Rough figures, taken from calculations and perturbed at random.

Applied to palladium hopping between interstitial positions in bixbyite yttria (q = +2, unpaired electrons: 2) (remark: If the spin changes on the way, to 0 unpaired electrons, the barrier in r2SCAN could be as low as 1.27 eV; If the spin changes on the way, to 0 unpaired electrons, the barrier in HSE06 could be as low as 1.28 eV), approximate HSE06 gives the three-dimensional migration energy as 1.9 eV.
Based on approximate HSE06, the three-dimensional migration energy for diffusion of the Se_C-V_C complex in diamond-cubic carbon (q = 0) (remark: r2SCAN's barrier changed by +0.40 eV from the smaller supercell to the larger, so it may not be converged in the cell's size; The program warned of excitonic_instability at the lowest form or on the highest hop, so an electronic state may not be the lowest; At the highest saddle the closed shell isn't the lowest electronic state) is estimated at 8.90 eV.
Note that the approximate HSE06 Eb (neutral pair from neutral constituents, energy released on pairing) for F_i–Al_Ge in α-germanium is 1.52 eV.
The short answer is that the approximate HSE06 + spin-orbit coupling valence-band offset (CdSe minus Zn0.75Cd0.25Te) for the CdSe/Zn0.75Cd0.25Te heterojunction, pseudomorphic on GaSb(001) is about -0.57 eV.
Within approximate r2SCAN with HSE06 band edges, the n-type SBH for VPd3/AlN(10-10) (remark: this method failed its lab check) comes to 2.8 eV.
The approximate r²SCAN data give the unrelaxed W_sep for the a-HfO2/crystalline NbZrN2 interface, interfacial oxygen 4.5 nm⁻² (remark: a learned potential made the glass) as about 5.1 J m-2.
According to approximate r²SCAN, the site-energy difference ΔE (In0.5Ga0.5As interior − InP interior) for substitutional Se on the As or P site at the In0.5Ga0.5As/InP(001) heterointerface (1.43×10¹⁴ atoms/cm²) equals 0.0 eV.
For a system consisting of the 2D heterostructure LaOBr/Ca(OH)2 (remark: this method failed a lab check: barrier for holes), the approximate r2SCAN+rVV10 with HSE06 band edges valence-band offset (Ca(OH)2 minus LaOBr) is about 1.62 eV.
At the approximate r2SCAN (Ansatz, on VASP's structure, cells: 2) level, the segregation energy E_seg from the bulk for As for Si in plane 4 (site 1, with 4 Si as neighbours) at a contact of amorphous Mo0.33Si0.67 on Si, sample 1 is about -0.42 eV.
For a system consisting of As on Si's site next to S on C's site in 4H-SiC (P63mc), the approximate HSE06 (2+/+) level's depth below the conduction band minimum is about 1.84 eV.
Within approximate HSE06 (Ansatz, unrelaxed), the electron barrier height shift for Ga for Ge in plane 3 (site 4, with 1 Ti, 1 Ge and 3 Si as neighbours) at a contact of amorphous Ti0.33(Si,Ge)0.67 on Si0.5Ge0.5, sample 4 comes to 0.8 eV.
Applied to diffusion of the La_Zr-V_Zr complex in monoclinic zirconium dioxide (q = -5), approximate r²SCAN gives the upper limit on E_mig for (1 0 0) in-plane diffusion as 4.1 eV.
For sample 3 of silicon contacted by amorphous Hf0.50Si0.50 with the Si atom at site 2 of plane 1 (adjacent to 3 Hf and 3 Si) replaced by Sn, the segregation energy E_seg from the bulk at the approximate r2SCAN (VASP, unrelaxed, k points: 4, spin orbit: False) level of theory is about 0.15 eV.
At the approximate HSE06 level, the (+/−) level's depth below the conduction band minimum for La on Sr's site next to a vacancy of Sr in tetragonal SrTiO3 (I4/mcm) (remark: sensitive to the host's soft mode; the perfect host can distort, which the reference lacks; La_Sr–v_Sr(+1) has rearranged away from the named sites; the host may rearrange around La_Sr–v_Sr(+1)) is about 2.68 eV.
According to approximate HSE06, the Eb (neutral pair from neutral constituents, energy released on pairing) for N_C–B_Si in 4H-silicon carbide equals 3.8 eV.
Q: What is the approximate HSE06 + spin-orbit coupling valence-band offset (Si minus Si0.59375Ge0.40625) for the Si/Si0.59375Ge0.40625 heterojunction, pseudomorphic on Si0.5Ge0.5(001)? A: -0.13 eV.
The approximate r²SCAN prediction for the grain-boundary segregation free energy ΔG_seg of Al in Au at 700 K is about -0.42 eV.
